Surrogate-model predictions

monoclinic ZrO2, migration of the As_O–V_O pair, q = -1 by surrogate r²SCAN => migration barrier 2.86 eV
4H-SiC, Mn_i-Si_C by surrogate HSE => association energy (Si_C^0 + Mn_i^0 -> (Si_C-Mn_i)^0, energy cost of separating the pair) 0.38 eV